compound & method & remark & n-type SBH [eV] \\
\hline
VNi2Ga on top of CdSe(0001) & ML-r2SCAN with HSE06 band edges & this method failed a lab check & -0.4 \\
Ta3Sb on top of AlGaN2(0001) & ML-r2SCAN with HSE06 band edges & this method failed a lab check & 1.2 \\
AuCu on AlN(10-10) & ML-r2SCAN with HSE06 band edges & this method failed a lab check & 3.2 \\
ZrNi on Si(110) & ML-r2SCAN with HSE06 band edges & this method failed a lab check & 0.4 \\
RuSb on AlGaN2(0001) & ML-r2SCAN with HSE06 band edges & this method failed a lab check & 1.1 \\
YPt2 on top of AlN(10-10) & ML-r2SCAN with HSE06 band edges & this method failed a lab check & 3.1 \\
TaIr on top of AlP(110) & ML-r2SCAN with HSE06 band edges & this method failed a lab check & 0.6 \\
ScCu on top of InP(001) & ML-r2SCAN with HSE06 band edges & this method failed a lab check & 0.1 \\
Hf2Au on top of Si(001), with interfacial P & ML-r2SCAN with HSE06 band edges & this method failed a lab check & 0.3 \\
RhO2 on top of Si(001), with interfacial Ga & ML-r2SCAN with HSE06 band edges & this method failed a lab check & 0.6 \\
AuCu on InAlP2(001) & ML-r2SCAN with HSE06 band edges & this method failed a lab check & 1.2 \\
YS on top of diamond(001) & ML-r2SCAN with HSE06 band edges & this method failed a lab check & 4.5 \\
PdCoO2 on top of BP(110) & ML-r2SCAN with HSE06 band edges & this method failed a lab check & 1.1 \\
VGe2 on top of GaN(10-10) & ML-r2SCAN with HSE06 band edges & this method failed a lab check & 0.7 \\
ZrH on GaN(10-10) & ML-r2SCAN with HSE06 band edges & this method failed a lab check & 0.7 \\
YCu2 on top of CdS(10-10) & ML-r2SCAN with HSE06 band edges & this method failed a lab check & -0.1 \\
Os on top of F-terminated diamond(110) & ML-r2SCAN with HSE06 band edges & this method failed a lab check & 1.5 \\
TiSb on top of AlGaSb2(001) & ML-r2SCAN with HSE06 band edges & this method failed a lab check & 0.5 \\
Cr3Si on ZnO(0001) & ML-r2SCAN with HSE06 band edges & this method failed a lab check & -0.4 \\
VAu2 on Ge(001) & ML-r2SCAN with HSE06 band edges & this method failed a lab check & 0.6 \\
Ni3Sn4 on top of InGaP2(001) & ML-r2SCAN with HSE06 band edges & this method failed a lab check & 0.9 \\
TiNi3 on top of GaN(000-1) & ML-r2SCAN with HSE06 band edges & this method failed a lab check & 1.0 \\
W2B on top of Si(111), with interfacial N & ML-r2SCAN with HSE06 band edges & this method failed a lab check & 0.5 \\
ScSi on top of AlGaN2(10-10) & ML-r2SCAN with HSE06 band edges & this method failed a lab check & 1.7 \\